Machine-learning estimates, not calculations

Crystal; Theory; Interface separation energy [J m⁻²]
R32 Ni3S2(10-11) on Pmmn RuB2(110); estimated r2SCAN+rVV10; 2.06
Pm3̄m CoGa (110)/Pnma Co₂Si (100); estimated r2SCAN+rVV10; 3.59
P4mm BaTiO₃ (110)/I4̄2d ZnSnP₂ (101); estimated r2SCAN+rVV10; 0.85
P21/c NdSe2(100) on Pmn21 Cu2HgSiS4(010); estimated r2SCAN+rVV10; 0.37